# A fitted model's guesses for known or invented materials

Within ML-r2SCAN meta-GGA, non-crystalline Zr<sub>59</sub>Si<sub>41</sub> (remark: a learned potential made the glass) is found to have a gravimetric density of 5.6 g/cm3.